Predictions of a model fitted to DFT for possibly hypothetical materials.

We ran ML-r2SCAN meta-GGA on amorphous aluminum bismuth oxide (Al0.83Bi0.17O1.5) (remark: a learned potential made the glass) and found that its static dielectric constant is 11.2.
We ran ML-r2SCAN meta-GGA on amorphous Si–Sb–Te–Se (32 at.% Si, 11 at.% Sb, 40 at.% Te and 17 at.% Se) (remark: a learned potential made the glass) and found that its static dielectric constant is 11.6.
We ran ML-r2SCAN meta-GGA on amorphous Ge–Si–Se–S (15 at.% Ge, 10 at.% Si, 36 at.% Se and 39 at.% S) (remark: a learned potential made the glass) and found that its static dielectric constant is 5.87.
We ran ML-r2SCAN meta-GGA on amorphous SiMgBHfOx (Si:Mg:B:Hf = 59:28:7:6) (remark: a learned potential made the glass) and found that its static dielectric constant is 6.09.
We ran ML-r2SCAN meta-GGA on amorphous Y55Hf45 oxide (remark: a learned potential made the glass) and found that its static dielectric constant is 19.1.
When amorphous aluminum strontium lanthanum barium oxide (Sr/(Al+Sr+La+Ba) = 0.12, La/(Al+Sr+La+Ba) = 0.07, Ba/(Al+Sr+La+Ba) = 0.04) is calculated with ML-r2SCAN meta-GGA (remark: a learned potential made the glass), the static dielectric constant is 10.3.
We ran ML-r2SCAN meta-GGA on amorphous HfZrScOx (Hf:Zr:Sc = 51:36:13) (remark: a learned potential made the glass) and found that its static dielectric constant is 21.2.
We ran ML-r2SCAN meta-GGA on amorphous Zr78P17H5 at 2.537 g/cm³ (remark: a learned potential made the glass) and found that its static dielectric constant is 17.7.
We ran ML-r2SCAN meta-GGA on amorphous BaLaOx (Ba:La = 55:45) (remark: a learned potential made the glass) and found that its static dielectric constant is 20.1.
When amorphous Ge–Si–Se (21 at.% Ge, 8 at.% Si and 71 at.% Se) is calculated with ML-r2SCAN meta-GGA (remark: a learned potential made the glass), the static dielectric constant is 7.18.
We ran ML-r2SCAN meta-GGA on amorphous SiBInOx (Si:B:In = 57:32:11) (remark: a learned potential made the glass) and found that its static dielectric constant is 4.61.
We ran ML-r2SCAN meta-GGA on amorphous SiZrAlOx (Si:Zr:Al = 44:32:24) (remark: a learned potential made the glass) and found that its static dielectric constant is 9.0.
We ran ML-r2SCAN meta-GGA on amorphous Tl70Si30 oxynitride with 51% N (remark: a learned potential made the glass) and found that its static dielectric constant is 19.1.
When amorphous Si-Zr-O-N (cation ratio Si:Zr = 97:3, N/(N+O) = 0.38) is calculated with ML-r2SCAN meta-GGA (remark: a learned potential made the glass), the static dielectric constant is 5.86.
We ran ML-r2SCAN meta-GGA on amorphous Si35Ge23S42 (remark: a learned potential made the glass) and found that its static dielectric constant is 10.0.
We ran ML-r2SCAN meta-GGA on amorphous Ni72Al17Zr6Hf5 oxide (remark: a learned potential made the glass) and found that its static dielectric constant is 12.9.
We ran ML-r2SCAN meta-GGA on amorphous In45Ga33Sn17Hf5 oxide (remark: a learned potential made the glass) and found that its static dielectric constant is 14.8.
We ran ML-r2SCAN meta-GGA on amorphous ZrLaSiOx (Zr:La:Si = 52:31:17) (remark: a learned potential made the glass) and found that its static dielectric constant is 20.4.
When amorphous Cu41In31Sn28 oxide is calculated with ML-r2SCAN meta-GGA (remark: a learned potential made the glass), the static dielectric constant is 15.3.
We ran ML-r2SCAN meta-GGA on amorphous HfZrInOx (Hf:Zr:In = 67:25:8) (remark: a learned potential made the glass) and found that its static dielectric constant is 20.2.
We ran ML-r2SCAN meta-GGA on amorphous Ge–As–Se (19 at.% Ge, 8 at.% As and 73 at.% Se) (remark: a learned potential made the glass) and found that its static dielectric constant is 8.2.
We ran ML-r2SCAN meta-GGA on amorphous TiBaOx (Ti:Ba = 63:37) (remark: a learned potential made the glass) and found that its static dielectric constant is 18.3.
When amorphous zinc silicon oxide (Si/(Zn+Si) = 0.12) is calculated with ML-r2SCAN meta-GGA (remark: a learned potential made the glass), the static dielectric constant is 11.1.
We ran ML-r2SCAN meta-GGA on amorphous Ge28As17Se55 (remark: a learned potential made the glass) and found that its static dielectric constant is 11.0.